ML estimates for known or invented materials.

Compound	Space group	Case	Theory	Remark	Result
AlAs1−xSbx (x = 0.1875)/Al0.125Ga0.875As0.8125Sb0.1875 heterojunction, (001) orientation, at the in-plane lattice constant of InP	-	-	ML-HSE06 + spin-orbit coupling	this method failed a lab check	hole barrier from the first layer into the second -0.45 eV
Sn2PoSe6	C2/m, monoclinic	point defect Se_Po, at the chemical potential limit most favorable to the defect	ML-r2SCAN+rVV10 with HSE06 band edges	further charges may be stable	formation energy with Fermi level in mid gap 0.57 eV